Calculated results with some random noise added

approximate HSE06 predicts that O on the N site paired with a Ti atom occupying an Al site in wurtzite AlN (P63mc) (remark: at or just beyond a band edge in HSE06) has a transition level below conduction band (-1/-2) of 0.26 eV.
approximate HSE06 gives the V_Al defect in the first coordination shell of the N_O substitutional defect in θ-Al2O3 (remark: N_O–v_Al(+2) can rearrange into a lower defect; N_O–v_Al can rearrange into a lower defect) a transition level below conduction band (+3/+2) of 5.43 eV.
approximate HSE06 gives an extra, interstitial O atom in β-Si3N4 (remark: the host may rearrange around O_i(-2)) a 0/-2 transition level relative to the CBM (downward) of 3.64 eV.
approximate HSE06 predicts that a tin atom occupying a carbon site next to substitutional tin on the carbon sublattice in diamond (remark: Sn_C–Sn_C(+2) may not be converged; Sn_C–Sn_C(+1) may not be converged) has a CBM-referenced depth of ε(+2/+1) of 4.28 eV.
approximate HSE06 gives the Si_Zr-Si_Zr complex in monoclinic ZrO2 (remark: some electrons of Si_Zr–Si_Zr(-2) may be the host's own) a ε(0/-2) measured down from the conduction band edge of 0.63 eV.
approximate HSE06 gives the nearest-neighbour pair of Li at a site normally held by Ga and one Ge atom in place of a host Ga atom in wurtzite GaN (P63mc) a 0/-1 transition level relative to the CBM (downward) of 2.59 eV.
approximate HSE06 predicts that a nearest-neighbor pair of P replacing a Si atom and Au in place of one Si atom in silicon (remark: at or just beyond a band edge in HSE06) has a transition level below conduction band (-1/-2) of 0.45 eV.
approximate HSE06 predicts that a Cl_O substitution in bixbyite Y2O3 has a CBM-referenced depth of ε(0/-1) of 0.87 eV.
approximate HSE06 predicts that the nearest-neighbour configuration of N occupying one O site and Cl substituting for O in β-Ga2O3 has a CBM-referenced depth of ε(+1/0) of 2.47 eV.